Machine-learning estimates, not calculations

ZB GaAs, nearest-neighbor pair of an extra, interstitial C atom and substitutional Zn on the Ga sublattice | ML-predicted HSE06 | energy gain upon Zn_Ga(-1) + C_i(+2) → Zn_Ga–C_i(+1) 1.04 eV
wurtzite ZnO, 1NN complex of the P_O substitutional defect with a single Cl atom replacing O | ML-estimated HSE06 | binding energy (positive if they attract) (between neutral defects) 1.54 eV
silicon-I, defect pair of substitutional vanadium and an interstitial O atom | ML-estimated DFT-HSE06 | binding energy (positive if they attract) (vanadium_Si(0) + O_i(0) → vanadium_Si–O_i(0)) 0.45 eV
4H-SiC, nearest-neighbour configuration of an extra Cr atom between lattice sites and Sc substituting for Si | surrogate HSE06 | equilibrium binding energy at mid-gap 1.11 eV
alpha-Al2O3, nearest-neighbour pair of the Li-on-Al substitution and one Li atom in place of a host Al atom | ML-HSE06 | binding energy for Li_Al(-2) + Li_Al(-2) → Li_Al–Li_Al(-4) -1.89 eV
cubic ZnS, Ti_Zn-Li_i complex | estimated HSE06 | neutral complex dissociation energy 0.76 eV
α-quartz SiO2, As on Si's site next to Y on Si's site | surrogate HSE06 | binding energy (positive if they attract) (Fermi level at the valence band's top) -0.07 eV
monoclinic ZrO2 [P21/c], K at an interstitial site immediately neighbouring Nb at a site normally held by Zr | ML-predicted HSE06 | binding energy (attraction positive) for Nb_Zr(+1) + K_i(+1) → Nb_Zr–K_i(+2) -0.02 eV
zinc-blende GaP [F-43m], Be at a site normally held by Ga adjacent to one Cu atom in an interstitial position | ML-estimated HSE06 | energy released by the reaction Be_Ga(-1) + Cu_i(+1) → Be_Ga–Cu_i(0) 0.72 eV
crystalline InGaZnO4, with Ga and Zn ordered in rows, Sn in place of one Ga atom beside Hf in place of one Ga atom | surrogate HSE06 | energy released by the reaction Hf_Ga(+1) + Sn_Ga(+1) → Hf_Ga–Sn_Ga(+2) -0.26 eV
baddeleyite-type HfO2, Be at an interstitial site as a nearest neighbour of W at a site normally held by Hf | surrogate HSE06 | charge-conserving binding energy for W_Hf(+2) + Be_i(+2) → W_Hf–Be_i(+4) -0.66 eV
cubic In2O3, O vacancy beside a Ga atom occupying an In site | surrogate HSE06 | equilibrium binding energy at the host's own trapped hole's level 0.36 eV
bixbyite Sc2O3, In-on-Sc substitution and one Ca atom in place of a host Sc atom side by side | ML-estimated HSE06 | binding energy of the pair in charge state -1 0.04 eV
β-Ga2O3 [C2/m], nearest-neighbor pair of a chlorine interstitial and a beryllium atom occupying a gallium site | surrogate HSE06 | fixed-charge binding energy (q = +1) 1.03 eV
CuAu-type InGaAs2, nearest-neighbour configuration of substitutional Mg on the In site and a vacant As site, an ordered alloy | ML-estimated HSE06 | binding energy (positive if they attract) (Mg_In(-1) + v_As(+1) → Mg_In–v_As(0)) 0.52 eV
cubic BN, C atom at an interstitial site beside Ti in place of one B atom | ML-predicted HSE06 | binding energy (positive if they attract) (Ti_B(0) + C_i(-2) → Ti_B–C_i(-2)) 2.34 eV
wurtzite AlN [P63mc], Be at an interstitial site next to Hf occupying one Al site | estimated HSE06 | binding energy at E_F = mid-gap -1.05 eV
cubic BAs, C on the As site paired with a N interstitial | estimated HSE06 | complex binding energy, C_As(-1) + N_i(-1) → C_As–N_i(-2) 0.19 eV
beta-Si3N4, single Fe atom replacing Si and Ta occupying one Si site on neighbouring sites | ML-HSE06 | binding energy of the complex formed via Fe_Si(-1) + Ta_Si(+1) → Fe_Si–Ta_Si(0) 0.88 eV
wurtzite BeO, Zn on the Be sublattice with an interstitial Be atom as its nearest neighbour | ML-predicted HSE06 | binding energy of the neutral pair 1.66 eV
HfZrO4 [Pc], La replacing a Hf atom beside Be in place of one Hf atom, an ordered alloy | surrogate HSE06 | fixed-charge binding energy (q = -1) 1.46 eV
quartz-type GeO2, N_O-Nb_Ge pair | ML-HSE06 | association energy for N_O(+1) + Nb_Ge(+1) → N_O–Nb_Ge(+2) -0.71 eV
zinc-blende ZnSe, B_Zn-Ti_Zn pair | estimated HSE06 | fixed-charge binding energy (q = +3) -0.52 eV
orthorhombic Si2N2O, Sn on Si's site next to a vacancy of Si | ML-predicted HSE06 | binding energy for Sn_Si(0) + v_Si(-2) → Sn_Si–v_Si(-2) 1.02 eV
germanium, nearest-neighbor pair of an In_Ge substitution and an Al atom occupying a Ge site | ML-estimated HSE06 | binding energy (positive if they attract) (Al_Ge(-1) + In_Ge(-1) + 2 h⁺ → Al_Ge–In_Ge(0)) -0.12 eV
rhombohedral perovskite LaAlO3, nearest-neighbor pair of interstitial Li and substitutional Y on the La sublattice | surrogate HSE06 | pair binding energy (Y_La(+1) + Li_i(+1) → Y_La–Li_i(+2)) 0.03 eV
zinc-blende InP, nearest-neighbour configuration of an empty P lattice site and Ta substituting for In | ML-HSE06 | binding energy (positive if they attract) (Fermi level at the valence band's top) -0.99 eV
diamond (C), nearest-neighbour pair of the Te_C substitutional defect and the Be-on-C substitution | surrogate HSE06 | binding energy (Fermi level at the conduction band's bottom) 1.78 eV
wurtzite GaN [P63mc], nearest-neighbor pair of Ta at a Ga site and a Cu atom occupying a Ga site | estimated HSE06 | binding energy associated with Cu_Ga(-2) + Ta_Ga(+2) → Cu_Ga–Ta_Ga(0) 2.05 eV
rutile SnO2 [P42/mnm], complex of nickel in place of one tin atom and an extra, interstitial hydrogen atom | ML-estimated HSE06 | binding energy (attraction positive) for Ni_Sn(-1) + H_i(+1) → Ni_Sn–H_i(0) 1.04 eV
bixbyite Y2O3, first-neighbour pair formed by Sr occupying one Y site and the Ge-on-Y substitution | estimated HSE06 | binding energy (positive if they attract) (Ge_Y(+1) + Sr_Y(0) → Ge_Y–Sr_Y(+1)) 0.65 eV
anatase TiO2 [I41/amd], N at a site normally held by O in the first coordination shell of substitutional Sn on the Ti site | ML-HSE06 | binding energy (positive if they attract) (Fermi level at the conduction band's bottom) 0.07 eV